# Machine-learning estimates for possibly hypothetical materials

We ran ML-r²SCAN+rVV10 on the Pd$_{7}$Se$_{2}$ (001) [P2$_{1}$/c]/CdZnTe$_{2}$ (001) [P-4m2] [zincblende (100)] interface and found that its interface dipole Δ is 0.2 eV.
We ran ML-r²SCAN+rVV10 on BeSe(100) covered by BaNiO3(10-10) and found that its interface dipole Δ is -2.9 eV.
When Fm-3m Al(100) on Fm-3m RbBr(100) is calculated with ML-r²SCAN+rVV10, the interface dipole Δ is 0.8 eV.
We ran ML-r²SCAN+rVV10 on the SrNb$_{4}$O$_{6}$ (001) [P4/mmm]/Bi$_{2}$OS$_{2}$ (001) [P4/nmm] interface and found that its interface dipole Δ is -1.5 eV.
When the GeSe (001) [Pnma]/MgS (100) [Fm-3m] interface is calculated with ML-r²SCAN+rVV10, the interface dipole Δ is 0.1 eV.
When the Sn (100) [I4$_{1}$/amd]/NiO (100) [Fm-3m] interface is calculated with ML-r²SCAN+rVV10, the interface dipole Δ is 0.0 eV.
We ran ML-r²SCAN+rVV10 on the WN (10-10) [P-6m2]/BaSe$_{3}$ (100) [P-42$_{1}$m] interface and found that its interface dipole Δ is 0.3 eV.
When Imm2 Cu2GeTe3(010) on Pna21 CdP2(100) is calculated with ML-r²SCAN+rVV10, the interface dipole Δ is 0.3 eV.